Estimates, from a fitted model

compound | ML-estimated band gap energy [eV]
K2Al2PdSe5O19 is 2.73
Tb6Ti8Cd2Se6O21 is 1.35
F-43m Ta0.02Nb3.98GaSe8 is 0.09
Cd0.85Hg0.15Se is 1.12
Rb3WBrO4 is 4.85
SiGe6Te10 is 0.82
OCuS1.8Se0.2 is 2.11
Mn0.9Ga0.1O is 3.68
KTb0.94Lu0.06SnSe4 is 1.83
C2/c Cs0.7Rb0.3GaS2 is 3.71
K1.92Ag0.08Te is 2.48
P-3m1 La2GeCl2 is 0.58
RuO5S0.9Os0.1 is 1.17
InHg4As3.65Br2.35 is 1.55
Mg8.007Sn2.043Bi7.949Se22.56S1.44 is 0.86
Cs0.5Tl1.5SnTe3 is 0.59
Cs5Bi(SbSe3)4 is 1.31
SnS1.98O0.02 is 2.21
Ca0.54Zn0.46O is 4.42
MgInF5 is 7.72
CsZn4As2.96P0.04 is 0.88
Eu0.75Fe0.25H2 is 1.53
NbTlS3 is 0.87
KSmP2O6 is 6.03
AsGePt is 0.71
Gd0.8Sc0.2H3 is 2.46
Ga2Ge0.92Sn0.08Te3 is 0.89
La8In2S15 is 2.16
P21/c Na0.96K0.04AsS2 is 2.29
Sm2TeSe2 is 1.57
EuB5S11Br is 1.93
Cs6TaV3S25 is 1.55